Surrogate-model predictions

| Crystal | Symmetry | Case | Functional | Remark | Result |
|---|---|---|---|---|---|
| zinc-blende InP | F-43m | Al on In's site next to Nb on In's site | ML-predicted DFT-HSE06 | shallow levels aren't counted | transition level above valence band (+1/0) 1.02 eV |
| monoclinic ZrO₂ | - | W-Sr pair (W_Zr–Sr_Zr) | ML-predicted DFT-HSE06 | shallow levels aren't counted | transition level above valence band (-2/-3) 5.2 eV |
| 4H-SiC | - | Co-Al pair (Coᵢ–Al_Si) | ML-DFT-HSE06 | shallow levels aren't counted | transition level above valence band (0/-1) 3.01 eV |
| Si | - | vanadium at an interstitial site neighboring O at an interstitial site | ML-estimated DFT-HSE06 | - | binding energy (positive if they attract) (between neutral defects) 0.66 eV |
| diamond-cubic Ge | Fd-3m | interstitial Be next to interstitial F | ML-predicted DFT-HSE06 | - | binding energy (positive if they attract) (Be_i(+2) + F_i(-1) → Be_i–F_i(+1)) 1.07 eV |
| HfO2 | Pca21 | N migration by the interstitial mechanism, polar orthorhombic, charge +3 | surrogate DFT-HSE06 | - | migration barrier 0.97 eV |
| MgO | - | Cl-Ti pair (Clᵢ–Ti_Mg) | ML-DFT-HSE06 | shallow levels aren't counted | transition level above valence band (+2/+1) 2.65 eV |
| beta-Si₃N₄ | - | O-La pair (O_N–La_Si) | estimated DFT-HSE06 | - | binding energy (positive if they attract) (between neutral defects) 5.03 eV |
| θ-Al2O3 | C2/m | I on O's site next to interstitial Co | surrogate DFT-HSE06 | - | binding energy (positive if they attract) (I_O(+1) + Co_i(0) → I_O–Co_i(+1)) 0.46 eV |
| ordered Si₀.₅Ge₀.₅ | F-43m, #216 | Pdᵢ migration, ordered zinc-blende, q = +1 | ML-predicted DFT-HSE06 | - | migration barrier 0.34 eV |
| beta-Ga2O3 | C2/m | Fe on Ga's site next to Fe on Ga's site | estimated DFT-HSE06 | - | binding energy (positive if they attract) (Fe_Ga(-1) + Fe_Ga(0) → Fe_Ga–Fe_Ga(-1)) 0.06 eV |
| diamond (C) | - | Zn-Mg pair (Zn_C–Mg_C) | ML-estimated DFT-HSE06 | - | binding energy (positive if they attract) (Mg_C(0) + Zn_C(0) → Mg_C–Zn_C(0)) 6.73 eV |